Calculated results with some random noise added

Y2O3 [Ia-3], Be migration by the vacancy mechanism, bixbyite, on Y's site, paired with a vacancy of Y, charge -4 by approximate HSE06 (remark: The guest and the vacancy have formal charges of one sign, so they may repel, and be kept together only by the definition) → migration barrier (in all three dimensions) 2.41 eV
4H-carborundum [No. 186], V(C)–Si(C) pair by approximate HSE06 (remark: Si_C–v_C can rearrange into a lower defect) → transition level above valence band (0/-1) 2.58 eV